arsenic-antimony-selenium glass (21 at.% As, 31 at.% Sb and 48 at.% Se) by ML-r²SCAN with HSE06's shift (remark: a learned potential made the glass; this method failed a lab check) -> estimated Tauc gap 1.1 eV
Ba0.5Pb0.5TiO3/SrZr0.75Hf0.25O3 interface on a (001) Ca0.5Pb0.5HfO3 substrate by an ML model of a dielectric-dependent hybrid with spin–orbit coupling (remark: this method failed a lab check) -> ΔE_c (SrZr0.75Hf0.25O3 relative to Ba0.5Pb0.5TiO3) 2.1 eV
C23H19N3In2 (C2) by ML-r²SCAN+rVV10 -> hole effective mass 7 m₀
Al2 Pd5 Y1 (I4/mmm) by ML-r²SCAN, from the Fermi surface -> mean plasma frequency 4.1 eV
germanium-antimony-selenium glass (6 at.% Ge, 28 at.% Sb and 66 at.% Se) by ML-r2SCAN (remark: a learned potential made the glass) -> ε_s 21
Ga2 Ge1 Mg1 N4 (Pmn21) by ML-PBEsol -> estimated bandgap 2.2 eV
amorphous Zr0.9Hf0.1O2 on Si by ML-r²SCAN with hybrid band edges (remark: a learned potential made the glass; this method failed a lab check) -> conduction-band offset ΔE_c (Zr0.9Hf0.1O2 minus Si) 1.1 eV
Mg1 Pd2 Sb2 Ti1 (I-42d), substitutional selenium on the antimony site by ML-HSE06 (remark: further charges may be stable) -> (+/0) CTL above the VBM 0.5 eV
S2 Ta14 Te1 (R-3), neutral tantalum vacancy, Ta-rich by ML-r2SCAN -> E_f 2.2 eV
Y21.6Si12Mg5O61.4 glass by an ML model of a learned potential -> mass density ρ_m 4.2 g/cm3
Bi3 Ge2 La5 Pd2 (R3m), (01-111)-oriented surface by ML-r2SCAN -> r2SCAN-calculated adsorption energy E_ads for CO -1.4 eV
In1 O14 Ta5 (P6322) by ML-r2SCAN -> hole effective mass 4 m₀